1. trigonal CaMnP2Zn (space group P3m1), manganese vacancy, under the most favorable growth conditions for the defect: ML-r2SCAN+rVV10 with HSE06 band edges (remark: further charges may be stable) formation energy with Fermi level in mid gap 0.7 eV
2. rhombohedral S3SbTl3 (space group R3m), selenium replacing sulfur, under the most favorable growth conditions for the defect: ML-r2SCAN+rVV10 with HSE06 band edges (remark: further charges may be stable) formation energy with Fermi level in mid gap 0.0 eV
3. tetragonal Ba3Ge6P8Zn (space group P4/nbm), phosphorus vacancy, under the most favorable growth conditions for the defect: ML-r2SCAN with HSE06 band edges (remark: further charges may be stable) formation energy with Fermi level in mid gap 1.3 eV
4. tetragonal O4SnZr (space group I41/a), oxygen vacancy, under the most favorable growth conditions for the defect: ML-r2SCAN with HSE06 band edges (remark: further charges may be stable) formation energy with Fermi level in mid gap 0.5 eV
5. hexagonal MoTe2 (space group P-6m2), iron replacing molybdenum, under the most favorable growth conditions for the defect: ML-r2SCAN+rVV10 with HSE06 band edges (remark: further charges may be stable) formation energy with Fermi level in mid gap 1.4 eV
6. monoclinic Ba3Ca2N6Si2 (space group C2/c), sodium replacing calcium, under the most favorable growth conditions for the defect: ML-r2SCAN with HSE06 band edges (remark: further charges may be stable) formation energy with Fermi level in mid gap 0.7 eV
7. ZnGa3ON3 (space group P1), Cu on Ga's site: an ML model of the study of a defect (r2SCAN, against HSE06's band edges) (remark: further charges may be stable) defect's formation energy in mid-gap, under the growth that favours it 4.0 eV
8. monoclinic AsS2Sb2 (space group C2/m), hydrogen in an interstitial position: an ML model of the study of a defect (r2SCAN+rVV10, against HSE06's band edges) (remark: further charges may be stable) defect's formation energy in mid-gap, under the growth that favours it 1.3 eV